Estimated by a model fitted to DFT

crystal & symmetry & case & functional & remark & result \\
\hline
α-quartz SiO2 & - & Na-on-Si substitution in the first coordination shell of substitutional Hf on the Si site & ML-predicted HSE06 & shallow levels aren't counted & transition level above valence band (0/-1) 1.79 eV \\
hexagonal GaN & - & Mn_Ga-S_N pair & ML-estimated HSE06 & - & binding energy evaluated at the conduction band's bottom 0.85 eV \\
monoclinic HfO2 & - & W on the Hf sublattice and substitutional Li on the Hf site on neighbouring sites & ML-predicted HSE06 & shallow levels aren't counted & E_C − ε(-3/-4) 0.07 eV \\
zinc-blende GaAs & F-43m & C-on-As substitution with Ga occupying one As site as its nearest neighbour & ML-predicted HSE06 & - & fixed-charge binding energy for C_As(-1) + Ga_As(0) → C_As–Ga_As(-1) 0.24 eV \\
zinc-blende SiGe & F-43m & O on Ge's site next to a vacancy of Ge, an ordered alloy & surrogate HSE06 & - & binding energy (attraction positive) for O_Ge(0) + v_Ge(-2) → O_Ge–v_Ge(-2) 1.52 eV \\
diamond cubic Si & - & Be_Si-In_Si complex & estimated HSE06 & - & fixed-charge binding energy for Be_Si(-2) + In_Si(0) → Be_Si–In_Si(-2) 0.43 eV \\
cubic diamond (C) & - & nearest-neighbor pair of interstitial F and substitutional Pd on the C sublattice & ML-estimated HSE06 & - & association energy for Pd_C(-2) + F_i(-1) → Pd_C–F_i(-3) -0.46 eV \\
wurtzite AlN & - & Mn in place of one Al atom paired with Zn on the Al site & estimated HSE06 & shallow levels aren't counted & 0/-1 ionization level above the VBM 1.85 eV \\
zinc-blende InP & F-43m & nearest-neighbor pair of an extra, interstitial iron atom and boron replacing an indium atom & ML-predicted HSE06 & shallow levels aren't counted & E(+2/+1) − E_VBM 0.36 eV \\
A-type La2O3 & - & Ca on the La site next to a K interstitial & surrogate HSE06 & - & binding energy of the complex formed via Ca_La(-1) + K_i(+1) → Ca_La–K_i(0) 0.47 eV \\
bixbyite In2O3 & Ia-3 & Mn_In substitutional defect and N occupying one O site side by side & ML-HSE06 & - & binding energy of the complex formed via Mn_In(+1) + N_O(+4) → Mn_In–N_O(+5) -0.45 eV \\
4H-SiC & - & V_Si-Cr_i complex & estimated HSE06 & - & binding energy (positive if they attract) (v_Si(-1) + Cr_i(+1) → v_Si–Cr_i(0)) 4.2 eV \\
ZrO2 & P21/c & Fe migration by the interstitial mechanism, monoclinic, charge +2 & estimated HSE06 & - & migration barrier 3.23 eV \\
diamond-cubic Ge & Fd-3m & Ga_Ge-O_i complex & surrogate HSE06 & - & binding energy (attraction positive) for Ga_Ge(-1) + O_i(0) → Ga_Ge–O_i(-1) 0.12 eV \\
crystalline InGaZnO4, with Ga and Zn ordered in rows & - & Mg substituting for In next to Re in place of one Zn atom & ML-HSE06 & shallow levels aren't counted & transition level for +1/0 relative to the VBM 2.93 eV \\
anatase TiO2 & - & I_O-Sc_Ti pair & surrogate HSE06 & shallow levels aren't counted & ε(+5/+4) referenced to the valence band edge 0.57 eV \\
corundum (Al2O3) & - & Na_i defect immediately neighbouring substitutional La on the Al site & ML-predicted HSE06 & shallow levels aren't counted & energy of the +1/-1 transition above the valence band top 7.43 eV \\
cubic BN & - & substitutional Si on the B sublattice beside Hf replacing a B atom & ML-estimated HSE06 & - & energy gain upon Hf_B(-1) + Si_B(0) → Hf_B–Si_B(-1) 1.64 eV \\
β-Ga2O3 & - & nearest-neighbour pair of substitutional Si on the Ga site and Fe occupying one Ga site & ML-predicted HSE06 & - & fixed-charge binding energy (q = +1) 0.02 eV \\
rutile SnO2 & - & In_Sn-Ti_Sn complex & ML-predicted HSE06 & - & binding energy with the Fermi level at the valence band's top 0.35 eV \\
AlAs & - & interstitial Mo atom carrying total charge +4, zinc-blende & ML-r2SCAN & - & activation energy for migration 1.82 eV \\
HfZrO4 & Pc & Ga replacing a Zr atom paired with a Cr atom at an interstitial site, an ordered alloy & estimated HSE06 & - & binding energy associated with Ga_Zr(-1) + Cr_i(+4) → Ga_Zr–Cr_i(+3) 1.8 eV \\